Estimated by a model fitted to DFT

LiTl (111) on top of Ni3Si (100) by surrogate r²SCAN+rVV10 → work of separation per unit area 2.7 J/m^2